Estimated by a model fitted to DFT

β′-TaRu(111)/monoclinic Ni3Sn4(100); ML-predicted r2SCAN+rVV10; W_sep: 3.9 J/m2
SnSe(100) [Pnma]/HfO2(011) [Pbca]; ML-predicted r2SCAN+rVV10; W_sep: 0.6 J/m2
fcc Pt(111)/tetragonal CuInSe2(110); ML-predicted r2SCAN+rVV10 (remark: this method failed a lab check: work of separation); W_sep: 1.7 J/m2
P63/mmc Hf3Al3C5(0001) on P63/mmc Li3As(0001); ML-predicted r2SCAN+rVV10 (remark: this method failed a lab check: work of separation); W_sep: 1.1 J/m2
hexagonal Ru(0001)/trigonal HfS2(0001); ML-predicted r2SCAN+rVV10 (remark: this method failed a lab check: work of separation); W_sep: 1.5 J/m2
rhombohedral B6P(10-11)/half-Heusler TmNiSb(100); ML-predicted r2SCAN+rVV10; W_sep: 2.6 J/m2
hexagonal Hf3Al3C5(0001)/bcc Li(110); ML-predicted r2SCAN+rVV10; W_sep: 1.8 J/m2
P63/mmc Mg(10-11) on P6/mmm SrAg5(0001); ML-predicted r2SCAN+rVV10; W_sep: 1.9 J/m2
cubic Fe3O4(110)/rock-salt LiH(100); ML-predicted r2SCAN+rVV10 (remark: this method failed a lab check: work of separation); W_sep: 1.4 J/m2
AlB2-type YbSi2(11-20)/cubic Xe(100); ML-predicted r2SCAN+rVV10 (remark: this method failed a lab check: work of separation); W_sep: 0.2 J/m2
tetragonal NbAs(101)/cubic TmAu(110); ML-predicted r2SCAN+rVV10; W_sep: 2.7 J/m2
hexagonal Tm(10-11)/anti-Ruddlesden–Popper Ca4Bi2O(001); ML-predicted r2SCAN+rVV10 (remark: this method failed a lab check: work of separation); W_sep: 1.2 J/m2
Pm-3m NbO(100) on P-6m2 WN(10-10); ML-predicted r2SCAN+rVV10; W_sep: 4.4 J/m2
cubic FeRh(110)/monoclinic BiVO4(11-1); ML-predicted r2SCAN+rVV10 (remark: this method failed a lab check: work of separation); W_sep: 1.6 J/m2
cubic Li2Se(110)/orthorhombic LaScO3(001); ML-predicted r2SCAN+rVV10; W_sep: 1.3 J/m2
AgMg(110) on LaGaO3(100) (orthorhombic perovskite structure); ML-predicted r2SCAN+rVV10 (remark: this method failed a lab check: a work of adhesion's change between two substrates); W_sep: 1.4 J/m2
cubic MgAg(100)/hexagonal Nb3Te4(10-10); ML-predicted r2SCAN+rVV10; W_sep: 1.1 J/m2
cubic YPt3(100)/tetragonal HfH2(101); ML-predicted r2SCAN+rVV10; W_sep: 4.1 J/m2
AlB2-type ThNi2(0001)/β-PbF2(111); ML-predicted r2SCAN+rVV10 (remark: this method failed a lab check: work of separation); W_sep: 1.3 J/m2
hexagonal NbN(10-12)/α-Pt2Si(100); ML-predicted r2SCAN+rVV10; W_sep: 3.9 J/m2
Be(0001)/Ta2Si(112); ML-predicted r2SCAN+rVV10 (remark: this method has passed no lab check, and failed one on pairs that react); W_sep: 3.3 J/m2
monoclinic Pd5B2(201)/tetragonal Sr4As2O(101); ML-predicted r2SCAN+rVV10 (remark: this method failed a lab check: work of separation); W_sep: 2.1 J/m2
bcc W(110)/D022 NbGa3(112); ML-predicted r2SCAN+rVV10; W_sep: 4.5 J/m2
cubic ZrRu(111)/trigonal CaZn2P2(0001); ML-predicted r2SCAN+rVV10 (remark: this method failed a lab check: work of separation); W_sep: 3 J/m2
tetragonal Ba2ZnN2(101)/cubic ZnSe(110); ML-predicted r2SCAN+rVV10; W_sep: 0.4 J/m2
P63/mmc NiSb(0001) on P63/mmc BN(0001); ML-predicted r2SCAN+rVV10 (remark: this method failed a lab check: work of separation); W_sep: 0.7 J/m2
cubic SrN2O6(110)/orthorhombic CaTiO3(100); ML-predicted r2SCAN+rVV10; W_sep: 0.6 J/m2
tetragonal SrGa4(103)/orthorhombic LaRh(010); ML-predicted r2SCAN+rVV10; W_sep: 1.6 J/m2
C15 ScNi2(111)/orthorhombic BiF3(100); ML-predicted r2SCAN+rVV10 (remark: this method failed a lab check: work of separation); W_sep: 3.4 J/m2
Pm-3m YZn(111) on Pm-3m BaMoO3(111); ML-predicted r2SCAN+rVV10; W_sep: 2.9 J/m2
C2/c Pd5B2(100) on Fm-3m ZrO2(110); ML-predicted r2SCAN+rVV10 (remark: this method failed a lab check: work of separation); W_sep: 1.6 J/m2
RuAl(110)/Ta2C(0001); ML-predicted r2SCAN+rVV10 (remark: this method has passed no lab check, and failed one on pairs that react); W_sep: 5.3 J/m2